Estimates, from a fitted model

For each compound: ML-estimated index n; ML-estimated room-temperature thermal conductivity [W/(m K)]; ML-estimated Debye θ [K]; ML-estimated highest phonon frequency [cm⁻¹]
LuLiO2 | 1.85, 6.0, 410, 625
Ho2S2Se | 2.55, 3.31, 260, 288
PtK4O4 | 1.81, 1.58, 260, 634
LiClO3 | 1.56, 1.71, 350, 997
NdNaGeO4 (space group P4/nmm) | 1.81, 2.68, 410, 785
FeSc2Se4O12 | 1.88, 2.21, 320, 900
CuBr2O6 (space group C2/c) | 1.85, 2.17, 240, 927
Zn0.986Te0.755Sb0.2486As0.0104 | 3.03, 4.48, 240, 203
Rb2B2Br2O9 | 1.62, 1.36, 270, 1084
ZrLiK2F6 | 1.37, 1.40, 360, 529
Ni2Rb10GeN2F12 | 1.50, 0.82, 240, 711
Sn1.77Ti0.23O4 | 2.08, 22.9, 570, 799
SrH2S2 | 1.84, 3.91, 240, 3087
MgSrOTe (space group P63mc) | 2.21, 2.64, 260, 547
SrEr2NiO5 | 2.02, 2.51, 380, 767
CrNdNO3 | 2.26, 3.23, 470, 914